Approximate values: calculated results with some random noise added.

Using approximate DFT-r2SCAN, we find that the interface segregation energy with respect to a bulk-like site in In0.5Al0.5As for nitrogen substituted for arsenic or phosphorus at the interface between In0.5Al0.5As and the InP(001) substrate (0.72×10¹⁴/cm²) is about 0.16 eV.
The segregation energy normalised per defect obtained with approximate r2SCAN (Ansatz, relaxing) for a Rh Σ3(111) grain boundary with vacancies at both the loose site and the tight site (4-fold supercell) is about 0.1 eV.
Approximate DFT-HSE06 | the Na_Zn–S_O complex in wurtzite ZnO (remark: Na_Zn–S_O(+5) can rearrange into a lower defect; the host may rearrange around Na_Zn–S_O(+5); Na_Zn–S_O(+5) may not be converged) | metastable (5+/4+) charge transition level below the CBM | 1.92 eV
Approximate DFT-HSE06 puts the Eb (neutral pair from neutral constituents, positive if bound) for Sn on Zn's site next to a vacancy of O in wurtzite ZnO (P63mc) at about 0.70 eV.
The migration barrier height along [0 0 1] for oxygen diffusing interstitially in Si3N4 (P63/m, no. 176, β-phase, charge state 0), according to approximate DFT-HSE06, is 1.31 eV.
Q: What is the approximate DFT-HSE06 energy change on moving the impurity from the interior of In0.5Ga0.5P to the interior of In0.5Al0.5P for interstitial Cl at the In0.5Al0.5P/In0.5Ga0.5P(001) interface (1.55×10¹⁴/cm²)? A: about -0.28 eV.
The approximate DFT-HSE06 prediction for the Eb (Fermi level at the host's own trapped hole's level, positive if bound) of Al on Hf's site next to Ca on Hf's site in monoclinic HfO2 (P21/c) (remark: the host may rearrange around Al_Hf–Ca_Hf(0); the host may rearrange around Al_Hf(+1); the host may rearrange around Ca_Hf(0)) is 1.20 eV.
According to approximate PBE0, the (+/0) charge transition level above the VBM for the Be_B–N_B complex in hexagonal BN equals 2.0 eV.
If you need the interface segregation energy E_seg with respect to bulk Si for indium occupying Ge or Si lattice sites at the interface of Si0.75Ge0.25 on (110)-oriented silicon (1.19×10¹⁴/cm²) (remark: the alloy is an ordered stand-in), approximate DFT-HSE06 gives about -0.13 eV.
Our approximate DFT-HSE06 estimate of the migration barrier in the (0 0 1) plane for phosphorus diffusing interstitially in WSe2 (P63/mmc, no. 194, bulk 2H, charge state +1) (remark: r2SCAN's barrier changed by +0.12 eV from the smaller supercell to the larger, so it may not be converged in the cell's size; At the lowest form or the saddle a carrier is only weakly bound, and spreads over much of the supercell) is 2.0 eV.
Evaluating the migration barrier for 3D diffusion for manganese diffusing interstitially in Y2O3 (Ia-3, no. 206, bixbyite, charge state +3, unpaired electrons: 4) (remark: r2SCAN's barrier changed by -0.33 eV from the smaller supercell to the larger, so it may not be converged in the cell's size) with approximate DFT-r2SCAN gives about 0.41 eV.
Question: For P on Si's site next to Ti on Si's site in beta-Si3N4 (P63/m), what is the lowest obtained energy ΔE_min at 3.89 Å defect spacing and charge +1, measured from the closest-pair configuration in approximate DFT-r2SCAN? Answer: 0.1 eV.
In approximate DFT-HSE06, the (2-/3-) charge transition level above the VBM associated with the Li_Mg–V_Mg complex in rock-salt MgO is 1.9 eV.
Applied to the interface of Si0.1875Ge0.8125 with Ge on a (110) Si0.75Ge0.25 substrate, approximate HSE06+SOC gives the hole barrier from the first layer into the second layer as -0.21 eV.
The approximate r2SCAN (VASP, relaxed) functional places the E_seg relative to the bulk for Si-site As at the junction of amorphous Ti0.50Si0.50 with Si (sample no. 7, layer 2, site no. 1, local environment: 1 Ti, 4 Si) at about -0.3 eV.
